Predictions of a model fitted to DFT for real and hypothetical materials (not first-principles results):

| crystal | symmetry | case | theory | remark | result |
|---|---|---|---|---|---|
| β-Ga$_{1.75}$In$_{0.25}$O$_3$/β-Ga$_{1.5}$In$_{0.5}$O$_3$, (010) orientation, at the in-plane lattice constant of β-Al$_{0.75}$Ga$_{1.25}$O$_3$ | - | - | an ML model of a dielectric-dependent hybrid + spin-orbit coupling | this method failed a lab check | hole barrier from the first layer into the second -0.09 eV |
| InNb$_2$Zn (103) | P4/mmm, #123 | - | ML-RPBE | - | adsorption energy of CO by RPBE -1.95 eV |
| AgMnF3 | R3c | (11-20) surface | ML-r²SCAN+U | - | ionization potential 6.10 eV |
| Sc2PtAl6 | P-3m1 | - | ML-r²SCAN | - | energy of formation -0.59 eV per atom |
| AsGaH$_8$Mo$_{10}$O$_{10}$ | P$\bar{1}$, #2 | - | ML-r²SCAN+rVV10 | - | estimated band gap 0.09 eV |
| CeRb$_2$Se$_3$ | C2/m, #12 | - | ML-r²SCAN+rVV10 | - | hole mass 3.9 m_e |
| a-Ge$_{31}$Te$_{49}$Se$_{20}$ (at.%) | - | - | ML-r²SCAN+D3 | a learned potential made the glass | formation energy -0.01 eV/atom |
| ordered ZnGe$_{0.5}$Si$_{0.5}$Sb$_2$ | I$\bar{4}$, #82 | aluminum atom occupying a zinc lattice site (Al$_{Zn}$) | ML-r²SCAN with HSE06 band edges | further charges may be stable | transition level above valence band (0/-1) 0.83 eV |
| Au (001) bonded to Ta$_2$Si (101) | - | - | ML-r²SCAN+rVV10 | this method failed a lab check | work of separation 3.48 J/m² |
| HfCr2Si2 | P4/mbm | (211) surface | ML-RPBE | - | adsorption energy of OH by RPBE -1.57 eV |
| FrRb$_2$TaTe$_4$ | I$\bar{4}$2m, #121 | - | ML-HSE | - | estimated band gap 2.06 eV |
| Er2Cu(SO4)2(TeO3)2 | P-1 | at 300 K | ML-r²SCAN | - | isotopically pure lattice thermal conductivity 2.30 W/(m K) |
| Zn2MoO4(SeO3) | P21 | - | ML-r²SCAN+U and HSE06 | - | static permittivity 8.1 |
| ReTi on a SiO$_2$ substrate | - | - | ML-r²SCAN | a learned potential made the glass | unrelaxed work of separation 2.78 J/m² |
| B$_3$Be$_2$O$_7$Rb (100) | Pmn2$_1$, #31 | - | ML-r²SCAN | - | surface energy 0.67 J/m² |
| amorphous SiO2/HfO2 with an oxide layer of 50% Ag and 50% Tm | - | - | ML-r²SCAN | a learned potential made the glass; this method failed a lab check; the HfO2 is largely crystalline | threshold shift -0.814 V |
| SrAl2O4 | P6322 | - | ML-r²SCAN | - | estimated band gap 4.50 eV |
| BiCa$_6$P$_2$W$_6$ | R3m, #160 | - | ML-r²SCAN | - | plasma frequency 2.28 eV |
| Mg on an Al$_2$O$_3$ substrate | - | - | ML-r²SCAN | a learned potential made the glass; this method failed a lab check | effective work function 3.38 eV |
| LaAlO3/NaSbO3 on LaAlO3(001) | - | - | an ML model of a dielectric-dependent hybrid + spin-orbit coupling | this method failed a lab check | hole barrier from the first layer into the second 0.87 eV |
| C2/m Ga2O3(100) on F-43m GaP(100) | - | - | ML-r²SCAN+rVV10 with HSE06 band edges | - | valence offset (film less substrate) -3.17 eV |
| Ag$_{12}$Ba$_{15}$NiPd$_2$Zn$_6$ | Cccm, #66 | - | ML-r²SCAN+rVV10, quasi-harmonic to first order | - | mean linear thermal expansion at 300 K by r2SCAN 18.1 10⁻⁶/K |
| a-Si$_{0.67}$Zr$_{0.33}$O$_{1.479}$N$_{0.347}$ | - | - | ML-r²SCAN+rVV10 | a learned potential made the glass | density 3.42 g/cm³ |
| a-(SiO$_2$)$_{0.694}$(La$_2$O$_3$)$_{0.176}$(MgO)$_{0.129}$ | - | - | ML-r²SCAN with HSE06's shift | a learned potential made the glass; this method failed a lab check | estimated Tauc gap 6.53 eV |
| CuInMg$_5$Pt$_5$Sb | P3m1, #156 | - | ML-r²SCAN | - | mean linear thermal expansion at 300 K 13.7 ppm/K |
| Lu$_2$S$_2$Te | R$\bar{3}$m, #166 | - | ML-r²SCAN | - | hole mass 0.62 m_e |
| ordered NaCaZr$_{0.5}$Ti$_{1.5}$F$_{11}$ | P2$_1$/m, #11 | - | ML-r²SCAN | - | mean electron mass 29 electron masses |
| FRaSbZn | P4/nmm, #129 | antimony vacancy (V$_{Sb}$) | ML-DD-RSH-CAM | further charges may be stable | transition level above valence band (+1/0) 0.78 eV |
| As$_4$Ga$_2$LaSc (011) | P$\bar{1}$, #2 | from the bulk band edges | ML-HSE | - | ionization potential 4.55 eV |
| FeMn$_4$N$_2$W | P$\bar{3}$1m, #162 | - | ML-r²SCAN | - | shear modulus 94 GPa |
| SrSn(BO3)2 | R-3 | (10-14) surface, from the bulk band edges | ML-r²SCAN | - | ionization potential 7.11 eV |
| O$_4$SrW | P4/nbm, #125 | chlorine atom occupying an oxygen lattice site (Cl$_{O}$) | ML-HSE | further charges may be stable | transition level above valence band (+1/0) 3.63 eV |